| formula | symmetry | method | static ε<sub>r</sub> |
|---|---|---|---|
| Mg<sub>3</sub>In<sub>2</sub>Si<sub>3</sub>O<sub>12</sub> | Ia-3d, no. 230 | ML-DFT (r2SCAN) | 16.6 |
| CaY<sub>2</sub>O<sub>4</sub> | Pnma, no. 62 | ML-r2SCANh | 23.1 |